Surrogate-model predictions

Calculations on a CuAu-I-type MnPt(110)/orthorhombic Bi₂S₃(100) stack with ML-predicted r2SCAN+rVV10 (remark: this method failed a lab check: work of separation) yield a separation work of 1.43 J/m^2.